formula	space group	case	method	remark	result
La2YInN	P4/mmm	(001) surface	ML-RPBE	-	*CO adsorption energy ΔE from RPBE -2.00 eV
Sr3RuTa4O15	Pc	-	ML-DFT-HSE06	-	estimated band gap 1.87 eV
a-Sn–Si–Mg–O (24.6 at.% Sn, 6.2 at.% Si, 3.8 at.% Mg and 65.4 at.% O)	-	-	ML-DFT-r2SCAN	a learned potential made the glass	static relative permittivity 12.3
orthorhombic Ga4InAu3Gd2	Cmc2_1	-	ML-DFT-r2SCAN	-	shear modulus μ 38.2 GPa